Surrogate-model predictions

Pd3Sn(100) (Pm-3m) on a LiZn(100) (Fd-3m) substrate
functional: surrogate r2SCAN+rVV10
W_sep: 3.12 J m-2

C2/m CoGe(100) on P42/mbc PdSe(100)
functional: surrogate r2SCAN+rVV10
remark: this method failed a lab check: work of separation
W_sep: 1.9 J m-2

Pr2O2S(0001) (P-3m1) on a SrSb2O6(10-11) (P-31m) substrate
functional: surrogate r2SCAN+rVV10
W_sep: 1.53 J m-2

Mg(0001)–CaF2(110) (fluorite type) interface
functional: surrogate r2SCAN+rVV10
remark: this method failed a lab check: a work of adhesion's change between two substrates
W_sep: 0.46 J m-2

HfTe3(001) (P21/m) on a Co2FeAl(110) (Fm-3m) substrate
functional: surrogate r2SCAN+rVV10
W_sep: 1.82 J m-2

Fm-3m Al(111) on I4/mcm Pt3Ge(101)
functional: surrogate r2SCAN+rVV10
W_sep: 3.64 J m-2

ThTe(100) (Pm-3m) on a CoCr2O4(100) (Fd-3m) substrate
functional: surrogate r2SCAN+rVV10
remark: this method failed a lab check: work of separation
W_sep: 4.7 J m-2

TiAl(101)–Li2SiO3(100) (lithium metasilicate type) interface
functional: surrogate r2SCAN+rVV10
remark: this method failed a lab check: a work of adhesion's change between two substrates
W_sep: 0.64 J m-2

Im-3m K(111) on P63/mmc LiNbO2(0001)
functional: surrogate r2SCAN+rVV10
remark: this method failed a lab check: work of separation
W_sep: 0.38 J m-2

Im-3m Cr(111) on Fm-3m Cu(111)
functional: surrogate r2SCAN+rVV10
W_sep: 2.96 J m-2

Fm-3m Al(100) on Imma NiFe2O4(100) [spinel (110)]
functional: surrogate r2SCAN+rVV10
remark: this method failed a lab check: work of separation
W_sep: 2.35 J m-2

Cmcm ZrSi2(001) on Pm-3m PrCd(100)
functional: surrogate r2SCAN+rVV10
W_sep: 2.44 J m-2